Estimates, from a fitted model

For each compound: ML-estimated formation enthalpy [eV/atom]; ML-estimated Debye θ [K]; ML-estimated incompressibility [gigapascals]; ML-estimated volume per atom V₀ [Å³]; ML-estimated CTE [10⁻⁶/K]
In0.88Bi0.12, -0.05 109 40 27.1 26.1
Zr5Au0.8577Pd0.0953Sn3, -0.71 295 120 21.5 10.6
SeGe2, -0.19 239 37 22.9 14.7
TaH4, 0.03 378 100 6.86 14.7
Fe2P3, -0.46 697 170 12.58 10.0
CsCaPO4, -3.00 356 54 15.75 17.7
TiMo2H4O10, -1.87 349 38 11.76 18.3
Pd2Mo3, -0.09 371 240 15.11 8.2
GdKRb2Cl6, -2.43 179 18 33.1 28.5
ReMnCu2S6, -0.51 274 63 18.17 11.2
Fe0.47Cr1.53O3, -2.21 634 210 9.89 7.8
BrDy3O4, -3.68 315 100 16.96 10.5
Eu3PS3, -2.02 241 47 25.2 15.3
H8IO8, -0.70 298 19 9.28 34.6
FeAlNa3SF7, -2.90 405 58 13.45 19.4
Ga7In3N11Na3, -0.43 464 130 12.97 8.8